Surrogate-model predictions

ML-r2SCAN+rVV10 run on hexagonal AlB2(0001)/fluorite-type NiSi2(111) junction finished: work of separation = 1.71 J/m²
ML-r2SCAN+rVV10 run on Pnma Ni2Ge(100) on Cmcm TiSi2(021) finished: work of separation = 2.92 J/m²